{"formula": "Sr2Ni2SnGe", "sg": "Pnma", "xc": "ML-DFT-r2SCAN", "reflectance at a wavelength of 450 nm [%]": 39.4}